Calculated results with some random noise added

monoclinic HfO2, Y on the Hf sublattice paired with a single Zr atom replacing Hf at nearest-neighbour distance; approximate HSE06; energy lowering upon pairing, Y_Hf(-1) + Zr_Hf(0) → Y_Hf–Zr_Hf(-1): 0 eV
4H-SiC, W_int with charge 0; approximate r2SCAN; hopping barrier for long-range diffusion (within the (0 0 1) plane): 3.22 eV